Estimates, from a fitted model

Columns: ML-estimated Debye temperature [kelvin]; ML-estimated formation enthalpy [eV/atom]; ML-estimated highest phonon frequency [cm⁻¹]; ML-estimated bulk modulus K [GPa]; ML-estimated Young's modulus [GPa]
V0.95Zr0.05 = 361 -0.04 333 165 100
HoSiO = 425 -2.44 554 114 175
Ru3LaGe6 = 349 -0.47 303 136 179
Mo6Fe6C = 464 -0.04 492 260 286
KHoSeO3Cl2 = 211 -2.23 785 23.8 31.3
Nb2BaN2 (No. 139) = 358 -1.07 615 120 179
Cu6TiGe3Se11 = 230 -0.43 332 51 56
As5Ga3 = 295 -0.31 290 59 92